Estimated by a model fitted to DFT

Task: estimate the surrogate HSE06 result for a K_i interstitial beside a Nb_Ge substitution in rutile GeO2 (space group P42/mnm).
Answer: neutral binding energy -0.2 eV

Task: estimate the ML-estimated HSE06 result for interstitial Na adjacent to a vanadium substitutional on C in 4H-silicon carbide (space group P6$_3$mc).
Answer: binding energy (positive if they attract) (vanadium_C(0) + Na_i(+1) → vanadium_C–Na_i(+1)) 0.52 eV